Surrogate-model predictions for known or invented materials

At the ML-r²SCAN level, BaZrF6 (Fm-3m) shows an electron DOS mass mde of 5.0 m0.
According to ML-r²SCAN, In4P6N12S (Cm) has an electron DOS mass mde of 2.01 m0.
According to ML-r2SCAN+rVV10, monoclinic In3As5F12 (Cc) has an electron DOS mass mde of 3.2 m0.
According to ML-r²SCAN, triclinic BiRhSrO6 (P-1) has an electron DOS mass mde of 8.4 m0.
According to ML-r2SCAN+rVV10, orthorhombic Se2S3Cl10O10 (Fdd2) has an electron DOS mass mde of 9.7 m0.
According to ML-r2SCAN+rVV10, monoclinic C8H6N2O4 (P2_1/c) has an electron DOS mass mde of 6.3 m0.
According to ML-r2SCAN+U, Li4CrSbO6 (C2) has an electron DOS mass mde of 0.83 m0.
At the ML-r2SCAN+rVV10 level, triclinic Mg(H2PO4)2·4H2O (P-1) shows an electron DOS mass mde of 0.54 m0.
According to ML-r2SCAN+U, orthorhombic MnCaF4 (Cmcm) has an electron DOS mass mde of 0.55 m0.
According to ML-r2SCAN+U, monoclinic W2TaAlO8 (P2/c) has an electron DOS mass mde of 5.6 m0.
According to ML-r2SCAN+U, trigonal UCs2F6 (P-3m1) has an electron DOS mass mde of 25.8 m0.
At the ML-r²SCAN level, orthorhombic NdGeO3Cl (Pnma) shows an electron DOS mass mde of 0.51 m0.
According to ML-r2SCAN+rVV10, rhombohedral Ir3CoNa4S8 (R-3m) has an electron DOS mass mde of 1.45 m0.
According to ML-r2SCAN+rVV10, triclinic C15H16As2O4 (P-1) has an electron DOS mass mde of 6.0 m0.
According to ML-r2SCAN+rVV10, tetragonal Be3P2 (P4_2/nmc) has an electron DOS mass mde of 0.44 m0.
According to ML-r2SCAN+rVV10, triclinic ordered Si7.5Ge7.5H16Br2O4 (P-1) has an electron DOS mass mde of 2.14 m0.